Surrogate-model predictions

According to ML-predicted r2SCAN+rVV10, body-centered cubic Li(110)/orthorhombic Ru5Si3(100) has a work of separation per unit area of 2.76 J m⁻².